Neural-network predictions (not first-principles results).

1. Li4In3Si3O12Cl (P-1): ML-r²SCAN (remark: without LO-TO splitting) highest optical phonon frequency at Γ 1031 cm^-1
2. Mg5P3I (P-4m2): ML-r2SCAN+rVV10 (remark: without LO-TO splitting) highest optical phonon frequency at Γ 410 cm^-1